Formula & Symmetry & Method & Reflectance (dip in reflectance) [%] \\
\hline
La3N2S & P6_3/mmc & ML-r2SCAN meta-GGA & 10.0 \\
HfSc6Nb7Pd2 & Cm & ML-r2SCAN meta-GGA & 50.6 \\
Ir2Ba2Sb2B & C2/m & ML-r2SCAN meta-GGA & 32.5 \\
In8O3N5 & R-3m & ML-r2SCAN meta-GGA & 4.6 \\
YIrAl6 & P4/mmm & ML-r2SCAN meta-GGA & 50.8 \\
Au3Bi2Al & Fm-3m & ML-r2SCAN meta-GGA & 71.2 \\
La7GeBi2N2 & I4/mmm & ML-r2SCAN+rVV10 & 31.9 \\
Rh8CaS16 & P-3m1 & ML-r2SCAN+rVV10 & 36.9 \\
AgZnRu2 & P4/mmm & ML-r2SCAN meta-GGA & 58.6 \\
Co4Pd3Nb2 & I4_1/a & ML-r2SCAN meta-GGA & 57.2 \\
GaInPt5 & P4/mmm & ML-r2SCAN meta-GGA & 57.2 \\
Nb2CoCu & P4/mmm & ML-r2SCAN meta-GGA & 50.6 \\